Estimates from a network trained on simulations for known or invented materials (not simulated directly).

Calculations on a Si0.5625Ge0.4375/Si0.875Ge0.125 heterostructure, pseudomorphic on Ge(001) with ML-HSE06+SOC (remark: this method failed a lab check) yield an electron barrier from the first layer into the second of -0.28 eV.
Calculations on RbWAt6 (space group C2/c) with ML-r²SCAN+U+rVV10 yield a mean electron effective mass of 1.19 electron masses.
With ML-DFT (r2SCAN), we obtain for ordered SnSe1.5S0.5 (space group C2) an electronic permittivity of 6.87.
With ML-r²SCAN+rVV10 with HSE06 band edges, we obtain for Pd(111) bonded to Ta2O5(110) (B-type pentoxide structure) an electron barrier of 2.46 eV.
Calculations on CaCdO2 (01-12) (space group P3121) with an ML model of the study of adsorption in HSE06+D4 (starting from r²SCAN's structures) yield an adsorption energy of CO by HSE06+D4 of -0.86 eV.
Calculations on HO9RbSSeSr2 (10-12) (space group P3121) with ML-DFT (r2SCAN) yield an ionization potential of 6.07 eV.
With ML-r²SCAN+rVV10 with HSE06 band edges, we obtain for a Ru(11-20) contact to monolayer PtTe2 (remark: this method failed a lab check) an electron barrier of 1.21 eV.
Calculations on the K impurity in Mo at T = 500 K with ML-DFT (r2SCAN) yield a free energy of segregation to grain boundaries of -2.30 eV.
Calculations on CdMg2Te3 (110) (space group Cmc21) with ML-DFT (r2SCAN) yield an ionization potential of 6.07 eV.
With ML-HSE06 on a learned potential's paths, we obtain for F migration by the vacancy mechanism in Ba5Sb3F (space group I4/mcm) (charge: -1, path: the easiest) a migration barrier of 2.04 eV.
With ML-DFT (r2SCAN), we obtain for the hafnium–nickel anti-site defect pair in B2HfNiO6 (space group C2/c) (charge: 0) an energy to exchange two nearby atoms of 1.45 eV.
With ML-DFT (r2SCAN), we obtain for B0.53C0.05N0.35H0.07 glass (2.951 g/cm3) (remark: a learned potential made the glass) a static dielectric constant of 9.7.
Calculations on Be(0001) bonded to PtSi(011) (MnP structure) with ML-r²SCAN+rVV10 (remark: this method failed a lab check) yield a work of separation of 2.30 J/m².
With ML-r²SCAN and r²SCAN+rVV10, we obtain for CuAl2Sn2P5 (space group P21212) a static dielectric constant of 12.6.
With ML-DFT (r2SCAN), we obtain for La2O3-Al2O3-Ta2O5 glass (molar ratio 54:37:9) (remark: a learned potential made the glass) a formation energy of -3.42 eV/atom.
With ML-r²SCAN+rVV10 with HSE06 band edges, we obtain for a 1T-TaSe2 contact to monolayer BiOI (remark: this method failed a lab check) an electron barrier of 0.20 eV.
Calculations on BiRhV (space group P213) with ML-DFT (r2SCAN) yield an electronic permittivity by r2SCAN of 27.9.
With ML-DFT (r2SCAN), we obtain for As2O8RaZn2 (space group R-3) a mean electron effective mass of 0.37 electron masses.
With ML-DFT (r2SCAN), we obtain for Ho3Pt2 (112) (space group P4/mbm) a work function of 3.21 eV.
With ML-r²SCAN+rVV10 with HSE06 band edges, we obtain for a PdBi2 contact to monolayer BiOBr (remark: this method failed a lab check) an electron barrier of -0.44 eV.
With ML-DFT (r2SCAN), we obtain for ORu4S7 (space group R3) a formation energy of -0.68 eV per atom.
With an ML model of the study of adsorption in HSE06+D4 (starting from r²SCAN's structures), we obtain for Bi2Cu6Ga3O4Si25Sn17 (001) (space group Amm2) an adsorption energy of CO by HSE06+D4 of -0.40 eV.
Calculations on H19C12NO6 (space group Cmc21) with ML-r²SCAN+rVV10 yield an estimated band gap of 4.01 eV.
Calculations on NH4VBr3 (space group P63) with ML-hybrid DFT (HSE06) yield an electronic permittivity of 3.32.
Calculations on lanthanum metaborate (LaB3O6) (space group Pca21) with ML-DFT (r2SCAN) yield a mean electron effective mass of 23.5 electron masses.
Calculations on GeMgNiO4 (space group P4122) with ML-r²SCAN+U yield a hole mass of 5.7 m_e.
With ML-r²SCAN+rVV10, we obtain for amorphous Si54P26Al20 oxide (remark: a learned potential made the glass) a density of 2.32 g/cm³.
With ML-r²SCAN with HSE06's shift, we obtain for amorphous Al50S40Se10 (remark: a learned potential made the glass; this method failed a lab check) an estimated Tauc gap of 2.85 eV.
With ML-r²SCAN with HSE06 band edges, we obtain for Sc replacing Zn in H2O7P2Zn (space group C2/c) (under the most favorable growth conditions for the defect) (remark: further charges may be stable) a formation energy with Fermi level in mid gap of 0.95 eV.
With ML-r²SCAN+U, we obtain for a neutral vacant O site in BaO9P4 (space group P4/n) (oxygen chemical potential at its upper limit) a formation energy of 3.84 eV.
Calculations on ordered Si0.75Sn0.25O2 (001) (space group P42/mnm) with an ML model of the study of adsorption in HSE06 (starting from r²SCAN's structures) yield an adsorption energy of CO by HSE06 of -0.69 eV.
With ML-r²SCAN+rVV10, we obtain for S2SeTl2 (101) (space group P21/m) a surface energy of 0.27 J/m².